Approximate values: calculated results with some random noise added.

The highest solute-jump saddle-point energy Esp that approximate r2SCAN assigns to vacancy-mediated Sn diffusion on the B sublattice in zincblende BAs (F4̄3m, doubly negative) (remark: The r2SCAN search in 216 sites also met a path whose top is at only about 3.6 eV) is 1.36 eV.
The upper-bound migration barrier for 3D percolation obtained with approximate r2SCAN for interstitial H (Hᵢ) diffusion in orthorhombic YF₃ (Pnma, singly positive) is about 0.02 eV.
For vacancy-mediated Au diffusion on the Mo sublattice in bcc Mo (Im3̄m), the vacancy formation energy E_f at the approximate r2SCAN level of theory is 2.88 eV.
The short answer is that the approximate HSE06 association energy (n-type limit, EF = Ec, isolated defects minus complex) for S on C's site next to interstitial H in C (Fd-3m) is 1.53 eV.
Approximate r2SCAN predicts the shift of the VBO and CBO (AlAs − GaAs) for the N-on-As substitutional defect at the interface of AlAs on (001)-oriented GaAs (0.78×10¹⁴ atoms/cm²) to be 0.0 eV.
With exchange and correlation described by approximate r2SCAN+rVV10 with HSE06 band edges, the band offset CBM(PtTeS) − CBM(HfS₂) for the PtTeS/HfS₂ vdW heterojunction is about -0.17 eV.
Evaluating the band offset VBM(In₀.₁₈₇₅Ga₀.₈₁₂₅As₀.₃₇₅P₀.₆₂₅) − VBM(In₀.₅₆₂₅Al₀.₀₆₂₅Ga₀.₃₇₅P) for In0.1875Ga0.8125As0.375P0.625/In0.5625Al0.0625Ga0.375P on GaAs(001) with approximate HSE06 + spin-orbit coupling gives 0.04 eV.
The approximate HSE06 data give the metastable (2+/+) CTL below the CBM for a defect pair of a Si dopant on a Ga site and a F dopant on a N site (Si_Ga–F_N) in wurtzite GaN as 0.71 eV.
Next is SnS2 on CdPSe3 (remark: this method failed a lab check: barrier for holes), where approximate r2SCAN+rVV10 with HSE06 band edges puts the band offset VBM(CdPSe₃) − VBM(SnS₂) at 1.00 eV.
In approximate HSE06, the association energy (neutral defects, isolated defects minus complex) associated with Ca on Y's site next to Zr on Y's site in cubic Y2O3 (Ia-3) is about 4.42 eV.
For a defect pair of a Si dopant on a Ga site and a Sc dopant on a Ga site (Si_Ga–Sc_Ga) in wurtzite GaN (P6₃mc), the association energy (n-type limit, EF = Ec, isolated defects minus complex) at the approximate HSE06 level of theory is about -0.10 eV.
At the approximate r2SCAN+rVV10 with HSE06 band edges level, the band offset VBM(WSSe) − VBM(WSTe) for WSTe on WSSe (remark: this method failed a lab check: barrier for holes) is about -0.71 eV.
The table lists the approximate HSE06 (+/0) CTL below the CBM for a defect pair of an As antisite on the B site and an As antisite on the B site (As_B–As_B) in c-BAs as 1.1 eV.
The value we adopt for the approximate r2SCAN metastable (0/-) CTL above the VBM of a defect pair of a Si dopant on a Sc site and a Mg dopant on a Sc site (Si_Sc–Mg_Sc) in cubic Sc₂O₃ is 4.25 eV.
Approximate r2SCAN | Ta migration by the vacancy mechanism in Au (Fm-3m, fcc, on Au's site, paired with a vacancy of Au) | activation energy of diffusion | 1.8 eV
